SnFe4O2F9 (R-3) | ML-r2SCAN+U+rVV10 | maximum integrated spin magnetization within an atomic sphere 3.84 Bohr magnetons
vanadium tungsten oxide (VWO4) (Cmmm) | ML-r2SCAN+U | maximum integrated spin magnetization within an atomic sphere 1.61 Bohr magnetons
cobalt zinc vanadium oxide (CoZnV4O10) (Amm2) | ML-r2SCAN+U | maximum integrated spin magnetization within an atomic sphere 2.53 Bohr magnetons
NiAg3Fe4O12 (Im-3) | ML-r2SCAN+U | maximum integrated spin magnetization within an atomic sphere 3.85 Bohr magnetons
MnCaOS (Cmc21) | ML-DFT (r2SCAN) | maximum integrated spin magnetization within an atomic sphere 3.83 Bohr magnetons
GdHBr2 (P63/mmc) | ML-r2SCAN+rVV10 | maximum integrated spin magnetization within an atomic sphere 6.97 Bohr magnetons
cobalt copper palladium selenide (CoCu4Pd2Se) (C2/m) | ML-DFT (r2SCAN) | maximum integrated spin magnetization within an atomic sphere 1.94 Bohr magnetons
manganese tin fluoride (MnSn2F6) (P-3m1) | ML-r2SCAN+U | maximum integrated spin magnetization within an atomic sphere 4.30 Bohr magnetons
Cu2CrO5 (C2/c) | ML-r2SCAN+U | maximum integrated spin magnetization within an atomic sphere 0.72 Bohr magnetons
niobium vanadium oxide (Nb2V4O9) (P-1) | ML-DFT (r2SCAN) | maximum integrated spin magnetization within an atomic sphere 1.98 Bohr magnetons
Ca2Mn2C2N (C2/m) | ML-DFT (r2SCAN) | maximum integrated spin magnetization within an atomic sphere 1.69 Bohr magnetons
cesium uranium plutonium oxide (Cs2U2PuO6) (P21/c) | ML-r2SCAN+rVV10 | maximum integrated spin magnetization within an atomic sphere 4.26 Bohr magnetons
CuZnPdO4 (Imma) | ML-r2SCAN+U | maximum integrated spin magnetization within an atomic sphere 0.69 Bohr magnetons
CuCo4Ga5 (P4/mmm) | ML-DFT (r2SCAN) | maximum integrated spin magnetization within an atomic sphere 0.86 Bohr magnetons
cesium iron uranium telluride (Cs2FeUTe4) (P2/m) | ML-r2SCAN+rVV10 | maximum integrated spin magnetization within an atomic sphere 3.57 Bohr magnetons
RuCuSbO6 (P-31c) | ML-r2SCAN+U | maximum integrated spin magnetization within an atomic sphere 1.36 Bohr magnetons
hafnium niobium cobalt telluride (HfNb2Co4Te13) (P63/mmc) | ML-r2SCAN+rVV10 | maximum integrated spin magnetization within an atomic sphere 0.73 Bohr magnetons
Ga2CuIr2CoHf2 (P-4m2) | ML-DFT (r2SCAN) | maximum integrated spin magnetization within an atomic sphere 1.60 Bohr magnetons
MgCrP2O7 (P21/c) | ML-r2SCAN+U | maximum integrated spin magnetization within an atomic sphere 3.18 Bohr magnetons
Ti2Mn4Bi3 (C2/m) | ML-DFT (r2SCAN) | maximum integrated spin magnetization within an atomic sphere 3.85 Bohr magnetons
vanadium zinc tungsten oxide (V2ZnW2O8) (P-1) | ML-r2SCAN+U | maximum integrated spin magnetization within an atomic sphere 1.79 Bohr magnetons
yttrium vanadium telluride (Y2VTe3) (P21/m) | ML-r2SCAN+rVV10 | maximum integrated spin magnetization within an atomic sphere 2.46 Bohr magnetons
Sc-Hf-Rh-Ir compound ScHfRhIr (F-43m) | ML-DFT (r2SCAN) | maximum integrated spin magnetization within an atomic sphere 0.33 Bohr magnetons
Te18H12MnN2O4 (P-1) | ML-r2SCAN+rVV10 | maximum integrated spin magnetization within an atomic sphere 4.26 Bohr magnetons